Estimated by a model fitted to DFT

* film of GeO2(110) [P42/mnm] on RbCaF3(110) [Pm-3m]: surrogate r²SCAN+rVV10 work of separation per unit area 1.69 J m-2